Surrogate-model predictions

{"compound": "Ca(111) on Si2N2O(010) (sinoite structure)", "method": "ML-estimated r2SCAN+rVV10", "remark": "this method failed its lab check", "work of separation [J/m2]": 2.46}
{"compound": "PdGe(011) [Pnma] on a WC(101̄0) [P6̄m2] substrate", "method": "ML-estimated r2SCAN+rVV10", "work of separation [J/m2]": 2.15}
{"compound": "PtF₄(110) [Fdd2] on a BiO₂(100) [C2/c] substrate", "method": "ML-estimated r2SCAN+rVV10", "work of separation [J/m2]": 0.5}
{"compound": "Pd₅B₂(100) [C2/c] on a Ti(101̄0) [P6₃/mmc] substrate", "method": "ML-estimated r2SCAN+rVV10", "work of separation [J/m2]": 4.45}
{"compound": "Nb₅Si₃(110) [I4/mcm] on a LiB₃O₅(100) [Pna2₁] substrate", "method": "ML-estimated r2SCAN+rVV10", "remark": "this method failed a lab check: work of separation", "work of separation [J/m2]": 1.23}
{"compound": "Cu₂SnS₃(010) [Cc] on a ZnO(112̄0) [P6₃mc] substrate", "method": "ML-estimated r2SCAN+rVV10", "work of separation [J/m2]": 0.73}
{"compound": "Imm2 Cu2SnTe3(101) on R-3m Bi2Se3(0001)", "method": "ML-estimated r2SCAN+rVV10", "remark": "this method failed a lab check: work of separation", "work of separation [J/m2]": 0.36}
{"compound": "Pbca PdSe2(001) on Pn-3m Cu2O(110)", "method": "ML-estimated r2SCAN+rVV10", "work of separation [J/m2]": 1.04}
{"compound": "TmIn₃(100) [Pm3̄m] on a TiAl(110) [P4/mmm] substrate", "method": "ML-estimated r2SCAN+rVV10", "work of separation [J/m2]": 2.4}
{"compound": "Zr₃AlN(021) [Cmcm] on an AgCd₂GaS₄(100) [Pmn2₁] substrate", "method": "ML-estimated r2SCAN+rVV10", "remark": "this method failed a lab check: work of separation", "work of separation [J/m2]": 2.38}
{"compound": "I41md NbP(103) on R-3m RbDyO2(10-14)", "method": "ML-estimated r2SCAN+rVV10", "remark": "this method failed a lab check: work of separation", "work of separation [J/m2]": 1.01}
{"compound": "Cmcm VB(010) on P6/mmm YCu5(10-10)", "method": "ML-estimated r2SCAN+rVV10", "work of separation [J/m2]": 3.8}
{"compound": "Co(0001) [P6₃/mmc] on a Rb₂S₃(110) [Cmc2₁] substrate", "method": "ML-estimated r2SCAN+rVV10", "remark": "this method failed a lab check: work of separation", "work of separation [J/m2]": 1.03}
{"compound": "Sb₂Te(0001) [P3̄m1] on a Ta₂Ni(110) [I4/mcm] substrate", "method": "ML-estimated r2SCAN+rVV10", "work of separation [J/m2]": 2.88}
{"compound": "Fm-3m Ni(111) on I4/mcm Hf2Si(101)", "method": "ML-estimated r2SCAN+rVV10", "work of separation [J/m2]": 3.96}
{"compound": "ZrB₁₂(111) [Fm3̄m] on a Ni₃C(011̄2) [R3̄c] substrate", "method": "ML-estimated r2SCAN+rVV10", "work of separation [J/m2]": 4.92}
{"compound": "P63/mmc InGaO3(0001) on P63/mmc WS2(0001)", "method": "ML-estimated r2SCAN+rVV10", "work of separation [J/m2]": 0.24}
{"compound": "NbB(111) [Cmcm] on an Ag(100) [Fm3̄m] substrate", "method": "ML-estimated r2SCAN+rVV10", "work of separation [J/m2]": 2.74}
{"compound": "Ga(001) [Cmce] on an Au(111) [Fm3̄m] substrate", "method": "ML-estimated r2SCAN+rVV10", "work of separation [J/m2]": 1.77}
{"compound": "Cu₂SnTe₃(121) [Imm2] on a TiAl₃(112) [I4/mmm] substrate", "method": "ML-estimated r2SCAN+rVV10", "work of separation [J/m2]": 1.48}
{"compound": "RhSi(100) [P2₁3] on a MgTa₂O₆(100) [P4₂/mnm] substrate", "method": "ML-estimated r2SCAN+rVV10", "remark": "this method failed a lab check: work of separation", "work of separation [J/m2]": 0.9}
{"compound": "Pm-3m Cu3Au(110) on Pbca HfO2(011)", "method": "ML-estimated r2SCAN+rVV10", "remark": "this method failed a lab check: work of separation", "work of separation [J/m2]": 1.42}
{"compound": "TiAl(101)/TaSi₂(112̄1) (C40 structure)", "method": "ML-estimated r2SCAN+rVV10", "remark": "this method has passed no lab check, and failed one on pairs that react", "work of separation [J/m2]": 3.58}
{"compound": "Im-3m Fe(111) on Pm-3m Ni3Ge(100)", "method": "ML-estimated r2SCAN+rVV10", "work of separation [J/m2]": 4.26}
{"compound": "In(001) [I4/mmm] on a HfGe₂(001) [Cmcm] substrate", "method": "ML-estimated r2SCAN+rVV10", "work of separation [J/m2]": 1.39}
{"compound": "R-3 Mo3Te4(01-12) on P63mc CdS(11-20)", "method": "ML-estimated r2SCAN+rVV10", "remark": "this method failed a lab check: work of separation", "work of separation [J/m2]": 0.31}
{"compound": "P-42m AgIn5Se8(001) on Pnma SrSnO3(010)", "method": "ML-estimated r2SCAN+rVV10", "work of separation [J/m2]": 0.61}
{"compound": "Cd(0001)/GaN(112̄0) (wurtzite structure)", "method": "ML-estimated r2SCAN+rVV10", "remark": "this method failed its lab check", "work of separation [J/m2]": 1.03}
{"compound": "TaMoN(001) [P4/nmm] on a PtS(100) [P4₂/mmc] substrate", "method": "ML-estimated r2SCAN+rVV10", "remark": "this method failed a lab check: work of separation", "work of separation [J/m2]": 1.8}
{"compound": "Pm-3m YPt3(111) on Pbam Ru5Si3(100)", "method": "ML-estimated r2SCAN+rVV10", "work of separation [J/m2]": 3.98}
{"compound": "WC(101̄0) [P6̄m2] on a TaIr₃(111) [Pm3̄m] substrate", "method": "ML-estimated r2SCAN+rVV10", "work of separation [J/m2]": 5.01}
{"compound": "P63/mmc Ru(10-10) on P4/nmm TaMoN(001)", "method": "ML-estimated r2SCAN+rVV10", "work of separation [J/m2]": 2.9}